Surrogate-model predictions

formula	symmetry	system	method	result
monoclinic HfO2	P21/c	Na interstitial in the first coordination shell of C occupying one O site	ML-predicted HSE06	charge-conserving binding energy for C_O(-1) + Na_i(+1) → C_O–Na_i(0) 0.61 eV
3C-SiC	-	first-neighbour pair formed by the O_Si substitutional defect and substitutional Sc on the C site	ML-estimated HSE06	binding energy (positive if they attract) (Fermi level at the valence band's top) 1.58 eV